Machine-learning estimates for possibly hypothetical materials (not first-principles results):

Formula & Symmetry & Case & Theory & Change of net moment [μB] \\
\hline
In2CuTe4 & I4/mmm & neutral In vacancy, In-rich & ML-r²SCAN & 0.00 \\
Hf3Sc2WN5 & Imm2 & neutral N vacancy, N-rich & ML-r²SCAN & 0.01 \\
Pt1 Si1 Ti1 & Pnma & neutral silicon monovacancy, Si-rich & ML-r²SCAN & 0.00 \\
C1 Co1 N7 W5 & R$\bar{3}$m & neutral nitrogen monovacancy, N-rich & ML-r²SCAN & 0.02 \\
LiSbSe2 & I-42d & neutral Se vacancy, Se-rich & ML-r²SCAN & 0.00 \\
lithium orthoniobate & C2/c & neutral niobium monovacancy, Nb-rich & ML-r²SCAN & 1.03 \\
Ga1 Hf1 Pd1 Pt1 & F$\bar{4}$3m & neutral platinum monovacancy, Pt-rich & ML-r²SCAN & 0.00 \\
Ag1 Ga2 Li1 Se4 & I$\bar{4}$2d & neutral selenium monovacancy, Se-rich & ML-r²SCAN & 0.00 \\
Hf12ZrN7 & R-3 & neutral Hf vacancy, Hf-rich & ML-r²SCAN & 0.00 \\
W2SeS3 & P-6m2 & neutral S vacancy, S-rich & ML-r2SCAN+rVV10 & 0.00 \\
B1 C1 Sc2 & P4/mmm & neutral carbon monovacancy, C-rich & ML-r²SCAN & -0.01 \\
Nb1 O4 P1 & I4$_{1}$md & neutral oxygen monovacancy, O-rich & ML-r²SCAN & 0.01 \\
Ga6 La2 Ni4 Sc3 & Cmme & neutral gallium monovacancy, Ga-rich & ML-r²SCAN & 0.00 \\
magnesium orthosilicate & Cmc2$_{1}$ & neutral oxygen monovacancy, O-rich & ML-r²SCAN & 0.00 \\
ZnGe2O5 & P21/m & neutral Ge vacancy, Ge-rich & ML-r²SCAN & 0.02 \\
BaLa2Cu2O6 & I4/mmm & neutral O vacancy, O-rich & ML-r²SCAN & 0.01 \\